Estimated by a model fitted to DFT

ML-predicted hybrid DFT (HSE06) gives the C_{i}–Y_{Al} pair in 2H-AlN (remark: shallow levels aren't counted) an ε(−1/−2) − Ev of 3.83 eV. ML-hybrid DFT (HSE06) gives the P_{Hf}–Mn_{Hf} pair in polar orthorhombic HfO2 in Pca21 (remark: shallow levels aren't counted) an ε(−4/−6) − Ev of 5.51 eV. ML-estimated hybrid DFT (HSE06) gives the N_{i}–Zn_{C} pair in 4H-CSi in P63mc (remark: shallow levels aren't counted) an ε(+3/+2) − Ev of 0.08 eV. surrogate hybrid DFT (HSE06) predicts that the N_{i}–Br_{O} pair in low quartz (O2Si) (remark: shallow levels aren't counted) has an ε(+2/+1) − Ev of 1.2 eV. ML-hybrid DFT (HSE06) predicts that As on Zn's site next to Zn on Ga's site in InGaZnO4 in P2/m (an ordered alloy) (remark: shallow levels aren't counted) has an ε(+2/+1) − Ev of 2.04 eV. surrogate hybrid DFT (HSE06) gives the O_{i}–Cr_{i} pair in rutile GeO2 in P42/mnm (remark: shallow levels aren't counted) an ε(+3/+2) − Ev of 1.09 eV. ML-hybrid DFT (HSE06) gives the F_{i}–Cd_{Zr} pair in monoclinic O2Zr (remark: shallow levels aren't counted) an ε(−1/−3) − Ev of 1.94 eV. ML-estimated hybrid DFT (HSE06) gives the Zn_{Al}–P_{O} pair in alpha-Al2O3 in R-3c (remark: shallow levels aren't counted) an ε(+3/+2) − Ev of 1.59 eV. ML-estimated hybrid DFT (HSE06) gives the Sn_{Zn}–F_{Se} pair in sphalerite SeZn (remark: shallow levels aren't counted) an ε(+1/−1) − Ev of 2.17 eV. ML-estimated hybrid DFT (HSE06) predicts that Zr on Mg's site next to interstitial Fe in MgO in Fm-3m (remark: shallow levels aren't counted) has an ε(+1/0) − Ev of 5.44 eV. ML-estimated hybrid DFT (HSE06) predicts that Ba on Hf's site next to Sc on Si's site in HfSiO4 in I41/amd (remark: shallow levels aren't counted) has an ε(−1/−2) − Ev of 2.04 eV. ML-hybrid DFT (HSE06) gives the Sc_{Zr}–Ge_{Hf} pair in HfO4Zr in Pc (alloy with ordered site occupancy) (remark: shallow levels aren't counted) an ε(−1/−3) − Ev of 4.36 eV. ML-estimated hybrid DFT (HSE06) gives the Mn_{i}–H_{i} pair in hexagonal GaN (remark: shallow levels aren't counted) an ε(+3/+2) − Ev of 0.76 eV. ML-hybrid DFT (HSE06) predicts that the Li_{i}–N_{O} pair in cubic O3Y2 (remark: shallow levels aren't counted) has an ε(+3/+1) − Ev of 1.47 eV. ML-estimated hybrid DFT (HSE06) gives the Se_{O}–Mg_{Be} pair in wurtzite BeO (remark: shallow levels aren't counted) an ε(+1/0) − Ev of 2.15 eV. estimated hybrid DFT (HSE06) predicts that the Re_{Ti}–N_{O} pair in rutile O2Ti in P42/mnm (remark: shallow levels aren't counted) has an ε(+8/+2) − Ev of 1.3 eV. ML-estimated hybrid DFT (HSE06) gives the Si_{O}–Mo_{Ga} pair in monoclinic Ga2O3 (remark: shallow levels aren't counted) an ε(+6/+5) − Ev of 1.21 eV. ML-estimated hybrid DFT (HSE06) predicts that the N_{i}–Si_{B} pair in h-BN in P63/mmc (remark: shallow levels aren't counted) has an ε(+1/0) − Ev of 0.76 eV.